Approximate values: calculated results with some random noise added.

If approximate HSE06 hybrid DFT is used for an O-site vacancy next to a Mg substitutional on Hf in baddeleyite-type hafnia (remark: the host may rearrange around Mg_Hf–v_O(+2)), the resulting metastable E_c − ε(2+/+) is about 4.46 eV.
Based on approximate r2SCAN meta-GGA, the energy at the In site in bulk In₀.₅Ga₀.₅P relative to the main interface site for B substituting for Al, Ga or In at the In₀.₅Al₀.₅P/In₀.₅Ga₀.₅P(001) interface (incorporated dose: 1.55x10^14 at/cm2) is estimated at 0.05 eV.
Within the approximate r2SCAN meta-GGA approximation, the association energy for (C_O–Gaᵢ)⁷⁺ formed from C_O⁴⁺ + Gaᵢ³⁺ (positive = bound) for interstitial Ga next to a C substitutional on O in β-gallium(III) oxide (remark: C_O–Ga_i(+7) may not be converged) takes the value about -2.5 eV.
In this work, the energy with respect to the main interfacial site when replacing Ge in the first atomic layer of germanium for substitutional In on the Ge site at the GaAs/Ge(110) interface (incorporated dose: 1.46x10^14 at/cm2) at the approximate r2SCAN meta-GGA level is 0.05 eV.
Question: For a F substitutional on O next to a F substitutional on O in wurtzite beryllium oxide (P6₃mc), what is the association energy for (F_O–F_O)²⁺ formed from F_O⁺ + F_O⁺ (positive = bound) in approximate HSE06 hybrid DFT? Answer: about -0.3 eV.
